Machine-learning estimates, not calculations

Calculations on mobile interstitial Co with charge +3 in wurtzite ZnO with surrogate HSE06 yield a rate-limiting migration barrier of 1.27 eV. Calculations on Ni interstitial [+2] in GaP [F-43m] (zinc-blende) with ML-predicted r2SCAN yield a migration barrier of 0.75 eV. With ML-estimated HSE06, we obtain for a nearest-neighbor pair of an extra, interstitial manganese atom and a Li_Hf substitution in monoclinic HfO2 [P21/c] (remark: shallow levels aren't counted) a ε(+3/+2) referenced to the valence band edge of 0.9 eV. Calculations on a complex of silver substituting for silicon and interstitial copper in silicon with estimated HSE06 yield a binding energy (Fermi level at the valence band's top) of 0.45 eV.